Approximate values: calculated results with some random noise added.

We consider the Al2O3/crystalline MoNbN2 interface, interfacial oxygen 2 nm⁻² (remark: a learned potential made the glass), for which the approximate r2SCAN unrelaxed Wad is 2.41 J m⁻².
Checked the approximate r2SCAN unrelaxed Wad for the ZrO2/crystalline Rh interface, interfacial oxygen 7 nm⁻² (remark: a learned potential made the glass) and got about 0.9 J m⁻².
According to approximate r2SCAN+rVV10, the work per unit area to rigidly separate the interface for graphite/SnS2 monolayer equals 0.0 J m⁻².
Our approximate r2SCAN estimate of the unrelaxed Wad for the Al2O3/crystalline Y interface, interfacial oxygen 2 nm⁻² (remark: a learned potential made the glass) is about 5.37 J m⁻².
Approximate r2SCAN+rVV10 predicts the work per unit area to rigidly separate the interface for Au(110)/ZrNCl monolayer to be about 0.2 J m⁻².
Applied to the HfO2/largely disordered Pt3Lu interface, interfacial oxygen 4.5 nm⁻² (remark: a learned potential made the glass), approximate r2SCAN gives the unrelaxed Wad as about 4.24 J m⁻².
We report the approximate r2SCAN unrelaxed Wad for the ZrO2/crystalline Ni3Mo interface, interfacial oxygen 4.5 nm⁻² (remark: a learned potential made the glass) as about 2.37 J m⁻².
What does approximate r2SCAN+rVV10 give for the work per unit area to rigidly separate the interface of NbC(100)/GeS monolayer? 0.58 J m⁻².
For Tl(0001)/PdS2 monolayer, the work per unit area to rigidly separate the interface expected from approximate r2SCAN+rVV10 is 1.08 J m⁻².
For VTe2/GeS monolayer, the approximate r2SCAN+rVV10 work per unit area to rigidly separate the interface is 0.28 J m⁻².
The approximate r2SCAN data give the unrelaxed Wad for the HfSiO4/CoNi interface (remark: a learned potential made the glass) as 1.2 J m⁻².
Approximate r2SCAN | the Al2O3/largely disordered CaMo interface, interfacial oxygen 2 nm⁻² (remark: a learned potential made the glass) | unrelaxed Wad | about 3.51 J m⁻²
For the unrelaxed Wad for crystalline Hf3NbC4 on amorphous Al2O3 with 2 O/nm² between them (remark: a learned potential made the glass), the approximate r2SCAN value is 3.11 J m⁻².
